Machine-learning estimates, not calculations

We ran surrogate HSE06 on the 0 state of vacancy-assisted C on Te sites (with V_Te) in ZnTe (zinc-blende) and found that its diffusion barrier is 1.99 eV.
We ran estimated HSE06 on N at an interstitial site as a nearest neighbour of C substituting for O in wurtzite ZnO [P63mc] and found that its Fermi-level-dependent binding energy at the valence band's top is 2.43 eV.
When the +1 state of the Na interstitial in bixbyite Y2O3 is calculated with ML-r2SCAN, the diffusion barrier is 1.36 eV.
We ran ML-r2SCAN on vacancy-mediated O_Ti (V_Ti partner) in TiN (rock-salt) and found that its migration energy is 4.02 eV.
When Co_int carrying total charge +3 in cubic BN is calculated with ML-estimated r2SCAN, the energy barrier for diffusion (excluding formation) is 3.16 eV.
We ran ML-HSE06 on a single Zr atom replacing Hf with the H_i defect as its nearest neighbour in HfO2 [Pca21] and found that its Fermi-level-dependent binding energy at mid-gap is -0.02 eV.
When the W_Zr-Zn_Hf complex in Hf0.5Zr0.5O2 in hafnia's polar orthorhombic form, with Hf and Zr in alternate (001) planes is calculated with surrogate HSE06, the binding energy (positive if they attract) (W_Zr(-2) + Zn_Hf(-2) → W_Zr–Zn_Hf(-4)) is -0.24 eV.
We ran ML-predicted HSE06 on the W_Ga-F_i complex in zinc-blende GaAs and found that its pair binding energy at total charge +1 is 0.82 eV.
When the Mo interstitial, q = +1 in HfSiO4 (zircon-type) is calculated with ML-predicted HSE06, the migration barrier is 0.94 eV.
We ran ML-predicted r2SCAN on Pt_Ti bound to a nearest-neighbour Ti vacancy in TiC [Fm-3m] (rock-salt) and found that its migration barrier is 5.06 eV.
We ran ML-predicted HSE06 on a complex of Cu in place of one Al atom and interstitial H in α-Al2O3 (remark: shallow levels aren't counted) and found that its ε(+2/+1) above the valence band maximum is 0.13 eV.
We ran estimated HSE06 on As_O with a neighbouring V_O carrying total charge -1 in tetragonal ZrO2 and found that its long-range migration barrier is 3.11 eV.
We ran ML-r2SCAN on S_F bound to a nearest-neighbour F vacancy [+2] in YF3 [Pnma] (orthorhombic) and found that its migration enthalpy is 1.14 eV.
We ran ML-predicted HSE06 on the Bi_Ge-Fe_i pair in germanium and found that its fixed-charge binding energy (q = +2) is -0.25 eV.
When Ag on Si's site next to Sr on Si's site in Si2N2O [Cmc21] is calculated with surrogate HSE06, the charge-neutral pair binding energy is 1.68 eV.
We ran ML-r2SCAN on diffusing Cl interstitials carrying total charge -1 in rock-salt MgO and found that its diffusion barrier is 1.46 eV.
When a nearest-neighbor pair of a N_i interstitial and Mo at an In site in ZB InP is calculated with estimated HSE06, the association energy for Mo_In(+1) + N_i(-1) → Mo_In–N_i(0) is 1.15 eV.
We ran ML-predicted HSE06 on the Ga_Si-Y_Si pair in zinc-blende SiGe [F-43m] (an ordered alloy) and found that its binding energy (positive if they attract) (Ga_Si(-1) + Y_Si(-1) → Ga_Si–Y_Si(-2)) is -0.28 eV.
We ran ML-estimated HSE06 on the nearest-neighbour pair of a single Nb atom replacing Si and a single H interstitial in beta-Si3N4 [P63/m] and found that its binding energy for all-neutral constituents is 2.56 eV.
We ran surrogate HSE06 on Zn replacing a Sn atom beside substitutional Mn on the Sn sublattice in rutile SnO2 (remark: shallow levels aren't counted) and found that its -1/-2 thermodynamic level (from VBM) is 2.09 eV.
We ran surrogate HSE06 on the nearest-neighbour pair of an interstitial O atom and substitutional Co on the C site in 4H-SiC [P63mc] and found that its binding energy when E_F lies at mid-gap is 1.27 eV.
We ran ML-HSE06 on a complex of the Sr_In substitutional defect and P occupying one O site at nearest-neighbour separation in bixbyite In2O3 (remark: shallow levels aren't counted) and found that its depth of the +4/+2 level below the CBM is 0.85 eV.
We ran ML-predicted HSE06 on a complex of a Ti atom occupying a Ga site and an extra, interstitial Cl atom in zinc-blende GaSb and found that its complex binding energy for total charge 0 is 0.53 eV.
We ran ML-predicted HSE06 on the Ru_Si-Fe_i complex in silicon and found that its stabilization energy of the pair in Ru_Si(0) + Fe_i(0) → Ru_Si–Fe_i(0) is 0.83 eV.
When vacancy-mediated Sc_Zn (V_Zn partner), q = -1 in zinc-blende ZnS is calculated with ML-estimated r2SCAN, the kinetic barrier to long-range diffusion is 1.43 eV.
We ran ML-HSE06 on the Si_O-Be_i complex in β-Ga2O3 [C2/m] and found that its E_B (neutral) is 3.44 eV.
We ran ML-predicted HSE06 on a complex of As in place of one Ga atom and an extra, interstitial F atom in wurtzite GaN and found that its binding energy of the pair in charge state -1 is 0.51 eV.
When the P-on-C substitution with Sb substituting for C as its nearest neighbour in diamond is calculated with ML-estimated HSE06, the energy lowering upon pairing, P_C(0) + Sb_C(+1) + 2 e⁻ → P_C–Sb_C(-1) is 0.76 eV.
When interstitial P atoms [+1] in YOF [R-3m] (rhombohedral) is calculated with estimated r2SCAN, the migration barrier is 1.21 eV.
When Re in interstitial configuration in the +1 charge state in Y3Al5O12 [Ia-3d] (garnet) is calculated with ML-estimated r2SCAN, the migration barrier is 1.43 eV.
When the interstitial Ti atom in charge state +4 in In0.5Ga0.5As, with In and Ga in alternate (001) planes (the real alloy is mostly random) is calculated with estimated r2SCAN, the diffusion barrier is 1.51 eV.
We ran ML-estimated HSE06 on a Be_Ga substitution paired with Br replacing a P atom in zinc-blende GaP and found that its binding energy (positive if they attract) (Be_Ga(-1) + Br_P(0) → Be_Ga–Br_P(-1)) is 0.5 eV.